Estimates from a network trained on simulations for known or invented materials

We ran ML-r2SCAN on HfCrAl11 (C2/m) and found that its worst-axis ρ0λ is 22 ×10⁻¹⁶ Ω m².

We ran ML-r2SCAN on Ta3In8GaGe3Rh2 (P4/mmm) and found that its worst-axis ρ0λ is 42 ×10⁻¹⁶ Ω m².

When CuIn5 (P4/mmm) is calculated with ML-r2SCAN, the worst-axis ρ0λ is 9 ×10⁻¹⁶ Ω m².

We ran ML-r2SCAN on La2PdGa3Au4 (P-4m2) and found that its worst-axis ρ0λ is 29 ×10⁻¹⁶ Ω m².

We ran ML-r2SCAN on Ba2Sr2Ca2Sn3Au (Cm) and found that its worst-axis ρ0λ is 225 ×10⁻¹⁶ Ω m².

We ran ML-r2SCAN on Hf2AlGe (P21/m) and found that its worst-axis ρ0λ is 30 ×10⁻¹⁶ Ω m².

When La2Mg5Zn6BiRh2 (P1) is calculated with ML-r2SCAN, the worst-axis ρ0λ is 34 ×10⁻¹⁶ Ω m².

When Sc3AuMg3Ge2 (P-62m) is calculated with ML-r2SCAN, the worst-axis ρ0λ is 104 ×10⁻¹⁶ Ω m².